Approximate values from a learned model (not calculations).

1. ScThN$_2$I in P2$_1$/m, No. 11: ML-r2SCAN+rVV10 m$_h$* 1.15 m₀
2. NiW$_2$O$_7$ in C2/c, No. 15: ML-r2SCAN+U m$_h$* 3.3 m₀
3. C$_{13}$H$_{12}$O$_4$ in P2$_1$, No. 4: ML-r2SCAN+rVV10 m$_h$* 8.7 m₀
4. Pb$_2$Mg(PO$_4$)$_2$ in C2/m, No. 12: ML-r2SCAN m$_h$* 2.25 m₀
5. RbAcSe$_2$ in R$\bar{3}$m, No. 166: ML-r2SCAN+rVV10 m$_h$* 1.39 m₀
6. LiAlMo4O8 in P63mc: ML-r2SCAN+U+rVV10 m$_h$* 6.3 m₀
7. Tb(CH$_3$SN)$_2$(HCS$_2$)$_3$ in C2, No. 5: ML-r2SCAN m$_h$* 4.9 m₀
8. C4 Mn1 N1 O5 in Cc: ML-r2SCAN+rVV10 m$_h$* 24.7 m₀